Crystal, Space group, Functional, Result
Ca3Mg2Ge2WO12, "I41/acd, #142", ML-r²SCAN, electronic contribution to the dielectric constant 3.55
Zn2Be3Si5P10, "I-4, #82", ML-r²SCAN, r2SCAN electronic dielectric constant 9.0
Li4NaGeO3(NH)(NH2), "P-1, #2", ML-r²SCAN, r2SCAN electronic dielectric constant 2.71
BiAuHfTe4, Cc, ML-r²SCAN, electronic contribution to the dielectric constant 17.1
Sm3Gd3Nb2O14, "Cmcm, #63", ML-r2SCANh, electronic contribution to the dielectric constant 4.39
Ba3AlN3, "P21/c, #14", ML-r²SCAN, r2SCAN electronic dielectric constant 6.55
Sc3TaO7, P-1, ML-r²SCAN, electronic contribution to the dielectric constant 4.74
CsNaSi6As6, P21/m, ML-r²SCAN, electronic contribution to the dielectric constant 7.64